At the ML-DFT (r2SCAN) level, Y2IrAg7Ge4 [P-421m] shows a plasma frequency ω$_p$ of 3.36 eV.

According to ML-DFT (r2SCAN), Sc2Nb4As3O3 [C2/c] has a plasma frequency ω$_p$ of 2.45 eV.